# Machine-learning estimates for real and hypothetical materials (not simulated directly)

ML-DFT (r2SCAN) predicts that La2ErZn2Ir9Au4 (space group R-3m) has a real relative permittivity (n² − k²) at 633 nm of -6.8.
ML-DFT (r2SCAN) gives C15H8Cl5NO (space group P-1) a cell volume per atom of 12.6 Å3/atom.
ML-DFT (r2SCAN) gives LaInGe (lanthanum indium germanide) (space group P2_1/c, #14) an unscreened Drude plasma frequency ħω_p of 1.92 eV.
ML-DFT (r2SCAN) gives Hf2TaGe6 (hafnium tantalum germanide) (space group C222, #21) a Young's modulus of 253 GPa.
ML-DFT (r2SCAN) predicts that HoRuMo2 intermetallic (space group Pnma, #62) has an unscreened Drude plasma frequency ħω_p of 3.77 eV.
ML-r2SCAN+U gives La3Ga2CrO9 (lanthanum gallium chromium oxide) (space group P2_12_12_1, #19) a phonon free energy Fph(100 K) of 58.3 meV atom⁻¹.
ML-DFT (r2SCAN) predicts that EuAg4Ga intermetallic (space group Cmmm, #65) has an interband ε2 at 0.75 eV of 55.
ML-r2SCAN shifted to the HSE06 gap predicts that copper antimony disulfide (space group R32, #155) has an index of refraction along c at a wavelength of 589 nm of 4.02.
ML-DFT (r2SCAN) predicts that Cs5As2 (space group Ibam) has a density of 4.06 g/cm^3.
ML-DFT (r2SCAN) gives HfCr2Al4 (space group I4/mmm) an interband ε2 at 2 eV of 22.4.
ML-DFT (r2SCAN) gives FeCuBe2O3Se (space group P4/nmm, #129) an elastic stiffness constant C33 of 169 GPa.
ML-DFT (r2SCAN) gives CoTaSe (space group P2/m) a magnitude of the spin polarisation P at the Fermi energy of 0.0 %.
ML-DFT (r2SCAN) gives sodium disilicate (space group Pbcn, #60) (at a temperature of 300 K) a phonon thermal conductivity of 3.05 W/m·K.
ML-DFT (r2SCAN) gives Na3P2AuO7F (space group P-1, #2) an energy separation to the next conduction band of 2.86 eV.
ML-DFT (r2SCAN) predicts that Ti4Ta2CN2 (space group P4_2/mnm, #136) has an opaque-surface solar absorptance α_sol of 44.1 %.
ML-DFT (r2SCAN) gives YAg3Si5 (yttrium silver silicide) (space group R3m, #160) a DOS at the Fermi level of 0.201 per eV per atom.